Machine-learning estimates, not calculations

GaAs (F-43m), Zr_i^+4, zinc-blende by ML-predicted r2SCAN => migration enthalpy 2.13 eV
GeO2 (P42/mnm), S migration by the vacancy mechanism, rutile, on O's site, paired with a vacancy of O, charge +2 by ML-estimated r2SCAN => migration barrier 2.58 eV